A fitted model's guesses for known or invented materials (not calculations).

Q: What does ML-r2SCAN with hybrid band edges give for amorphous Sr0.5Ta0.5O1.07N0.46 on monolayer WSe2 (remark: a learned potential made the glass; this method failed a lab check)?
A: The conduction-band offset ΔE_c (Sr0.5Ta0.5O1.07N0.46 relative to WSe2) is 2.14 eV.